Estimated by a model fitted to DFT

P63/mmc Ru(0001) on P-3m1 MgCl2(0001) | estimated r2SCAN+rVV10 (remark: this method failed a lab check: work of separation) | ideal work of separation: 0.27 J m⁻²
gold(110) with a Cr5B3(101) overlayer | estimated r2SCAN+rVV10 | ideal work of separation: 3.28 J m⁻²
P63/mmc BN(0001) on Cc Cu2GeSe3(010) | estimated r2SCAN+rVV10 | ideal work of separation: 0.26 J m⁻²
zirconium monotelluride (11-20) with a tungsten mononitride (0001) overlayer | estimated r2SCAN+rVV10 | ideal work of separation: 3.13 J m⁻²